Surrogate-model predictions

- diamond cubic Si, single Se atom replacing Si paired with the Na interstitial at nearest-neighbour distance: ML-HSE06 binding energy for Se_Si(0) + Na_i(+1) + e⁻ → Se_Si–Na_i(0) 0.57 eV
- BeO (P63mc), substitutional Ga on the Be sublattice diffusing with a Be vacancy, q = -1, wurtzite: ML-estimated r2SCAN migration energy 1.99 eV
- cubic diamond (C), nearest-neighbour configuration of substitutional Sn on the C site and Ni at an interstitial site: ML-predicted HSE06 E_B (neutral) 0.55 eV
- rutile SnO₂, vanadium hopping between interstitial positions, doubly positive: ML-estimated r²SCAN migration barrier 1.03 eV
- CuAu-I ordered InGaAs2 (P-4m2), Ti_In-Mn_i pair, an ordered alloy: surrogate HSE06 binding energy at E_F = the conduction band's bottom 0.2 eV
- rutile GeO2, complex of a Be atom at an interstitial site and a Cu interstitial: estimated HSE06 binding energy in the neutral charge state 1.09 eV
- low quartz (SiO2), Al substituting for Si directly beside an extra Li atom between lattice sites: ML-estimated HSE06 (remark: shallow levels aren't counted) energy of the 0/-2 transition above the valence band top 7.54 eV
- wurtzite AlN (P63mc), single Sn atom replacing Al and Mn occupying one Al site on neighbouring sites: ML-HSE06 (remark: shallow levels aren't counted) +3/+2 thermodynamic level below the CBM 5.52 eV
- wurtzite ZnO, Sn_Zn-Fe_i complex: surrogate HSE06 binding energy for Sn_Zn(+1) + Fe_i(+1) → Sn_Zn–Fe_i(+2) -0.08 eV
- zinc-blende ZnSe, +2 state of the Cr interstitial: estimated r2SCAN migration energy 0.78 eV
- monoclinic HfO2, Ag on Hf's site next to interstitial C: ML-predicted HSE06 fixed-charge binding energy (q = -1) 3.01 eV
- 2H-WSe2 (P63/mmc), complex of Na on the W site and an extra, interstitial K atom: estimated HSE06 pair binding energy at total charge 0 0.86 eV
- monoclinic ZrO2 (P21/c), Be_Zr-Fe_i pair: surrogate HSE06 binding energy (positive if they attract) (Be_Zr(0) + Fe_i(+3) → Be_Zr–Fe_i(+3)) 1.63 eV
- rutile TiO2, substitutional Sb on the Ti sublattice diffusing with a Ti vacancy, q = -3: surrogate HSE06 hopping barrier for long-range diffusion 2 eV
- zinc-blende SiC, F_i defect and one N atom in an interstitial position on neighbouring sites: estimated HSE06 binding energy associated with F_i(-1) + N_i(-1) → F_i–N_i(-2) 0.5 eV
- CoSi2 (Fm-3m), Li_Si bound to a nearest-neighbour Si vacancy, fluorite-type: ML-predicted r2SCAN energy barrier for diffusion (excluding formation) 1.62 eV
- hexagonal La2O3 (P-3m1), Zr_La-F_i pair: estimated HSE06 binding energy of the complex formed via Zr_La(+1) + F_i(-1) → Zr_La–F_i(0) 0.57 eV
- β-Ga2O3, Ge on the Ga sublattice directly beside Na at an interstitial site: ML-predicted HSE06 binding energy of the 0 complex -0.05 eV
- tungstenite (WS2) (P63/mmc), nearest-neighbour configuration of Sb substituting for W and one N atom in place of a host S atom: ML-HSE06 binding energy of the pair in charge state -1 0.13 eV
- crystalline InGaZnO4, with Ga and Zn ordered in rows, complex of an O atom occupying an In site and Re in place of one Zn atom: estimated HSE06 E_B (neutral) 2.09 eV
- zinc-blende ZnTe, tin replacing a zinc atom next to a tungsten atom occupying a zinc site: ML-estimated HSE06 (remark: shallow levels aren't counted) transition level above valence band (0/-1) 2 eV
- zircon, ZrSiO4, F substituting for O paired with Nb occupying one Zr site at nearest-neighbour distance: ML-predicted HSE06 (remark: shallow levels aren't counted) 0/-1 charge-state transition energy above the VBM 5.46 eV
- LaAlO3 (R-3c), interstitial Sb atoms [+3], rhombohedral: surrogate r2SCAN diffusion barrier 1.82 eV
- C-type Y2O3, interstitial Ni atom next to Se at a site normally held by O: surrogate HSE06 binding energy of the complex formed via Se_O(+2) + Ni_i(+3) → Se_O–Ni_i(+5) -1.08 eV
- CaF2 (Fm-3m), complex of substitutional Mg on the Ca sublattice and Ti at a Ca site: estimated HSE06 binding energy with the Fermi level at the conduction band's bottom 0.15 eV
- Cu2O (Pn-3m), migration of interstitial C, cuprite, charge +2: estimated HSE06 migration enthalpy 1.02 eV
- MoS2 (P63/mmc), Ru on interstitial sites in charge state 0, bulk 2H: ML-r2SCAN migration barrier 1.38 eV
- BAs, mobile interstitial Pd, q = +2, zinc-blende: ML-r2SCAN migration barrier 1.65 eV
- wurtzite GaN, Ga atom at an interstitial site beside Re on the Ga site: ML-predicted HSE06 reaction energy gain for Re_Ga(+1) + Ga_i(+2) → Re_Ga–Ga_i(+3) 0.82 eV
- Hf0.5Zr0.5O2 in hafnia's polar orthorhombic form, with Hf and Zr in alternate (001) planes, O_i defect directly beside one Zn atom in place of a host Zr atom: ML-predicted HSE06 fixed-charge binding energy (q = +2) 1.41 eV
- GaAs, Cu on interstitial sites, q = +2, zinc-blende: estimated HSE06 migration barrier 0.42 eV
- α-SnO (P4/nmm), 1NN complex of Fe occupying one Sn site with Sr on the Sn sublattice: ML-HSE06 binding energy (Fermi level at the conduction band's bottom) 0.15 eV